## K3TbCl6 in P21/c
ML-DFT (r2SCAN) results
rigidity modulus: 8 GPa

## Ti2MgIr in P4/mmm
ML-DFT (r2SCAN) results
rigidity modulus: 62 GPa

## Cu2GaHfSe4 in C2221
ML-DFT (r2SCAN) results
rigidity modulus: 22 GPa

## La2NdYCr2O12 in Pc
ML-DFT (r2SCAN) results
rigidity modulus: 37 GPa

## V6WPt in C2
ML-DFT (r2SCAN) results
rigidity modulus: 92 GPa

## Ba2Ta5O9 in P4/mmm
ML-DFT (r2SCAN) results
rigidity modulus: 128 GPa

## La2Eu5Sn4PtRh3 in Pmm2
ML-DFT (r2SCAN) results
rigidity modulus: 25 GPa

## K2Ca3B2S3O18 in P-1
ML-DFT (r2SCAN) results
rigidity modulus: 27 GPa

## Gd6AlTe2 in P-62m
ML-r2SCAN+rVV10 results
rigidity modulus: 31 GPa

## Ti6Ni3Sb7 in C2/m
ML-DFT (r2SCAN) results
rigidity modulus: 54 GPa

## Ti3Ni2Ag in P2/m
ML-DFT (r2SCAN) results
rigidity modulus: 44 GPa

## Zn9Hg3Sb8Te6S18 in C2/m
ML-r2SCAN+rVV10 results
rigidity modulus: 18 GPa

## Ta5C3 in P4/ncc
ML-DFT (r2SCAN) results
rigidity modulus: 161 GPa

## NaNb2Te4 in C2/m
ML-r2SCAN+rVV10 results
rigidity modulus: 21 GPa

## SrGe2S5 in Pnn2
ML-DFT (r2SCAN) results
rigidity modulus: 16 GPa

## Mg2Au2AgGe in P-4m2
ML-DFT (r2SCAN) results
rigidity modulus: 24 GPa

## SrLa2NiTe5 in Cm
ML-r2SCAN+D4 results
rigidity modulus: 17 GPa

## MgWPt6 in Fm-3m
ML-DFT (r2SCAN) results
rigidity modulus: 111 GPa

## Sr4PdLi3 in Pmm2
ML-DFT (r2SCAN) results
rigidity modulus: 8 GPa

## Gd3Mn3O11 in Pn-3
ML-DFT (r2SCAN) results
rigidity modulus: 92 GPa

## Sr2SnBi2 in P4/mbm
ML-r2SCAN+rVV10 results
rigidity modulus: 16 GPa

## Ba3In2Ge2 in I-42d
ML-DFT (r2SCAN) results
rigidity modulus: 19 GPa

## Sc6SbTe2 in P-62m
ML-DFT (r2SCAN) results
rigidity modulus: 41 GPa

## Al2LaN3 in Pnma
ML-DFT (r2SCAN) results
rigidity modulus: 83 GPa

## Ni5P in Cmmm
ML-DFT (r2SCAN) results
rigidity modulus: 83 GPa

## Hf5Al3Cu4Ni in Cmcm
ML-DFT (r2SCAN) results
rigidity modulus: 76 GPa

## BaSr7I4F12 in P4/nmm
ML-DFT (r2SCAN) results
rigidity modulus: 20 GPa

## U2CdGaCo2Pd3 in P4/mbm
ML-DFT (r2SCAN) results
rigidity modulus: 42 GPa

## Cr47MnC48 in P-62m
ML-r2SCAN+rVV10 results
rigidity modulus: 244 GPa

## Sc3Fe7Cu3Mo6O28 in P3
ML-DFT (r2SCAN) results
rigidity modulus: 55 GPa

## Sr3Th15CO31 in Pmmn
ML-DFT (r2SCAN) results
rigidity modulus: 69 GPa

## Ti2IrZn in Fm-3m
ML-DFT (r2SCAN) results
rigidity modulus: 41 GPa